- SrZrPt2 [Pnnm]: ML-r²SCAN minimum plasma frequency 2.9 eV
- Al₄PdSi₃Sr₂ [P4̄m2, no. 115]: ML-r²SCAN minimum plasma frequency 1.2 eV
- Cu₂GaSiY [I4mm, no. 107]: ML-r²SCAN minimum plasma frequency 5.6 eV
- As₄Co₂LaSc [P4mm, no. 99]: ML-r²SCAN minimum plasma frequency 1.6 eV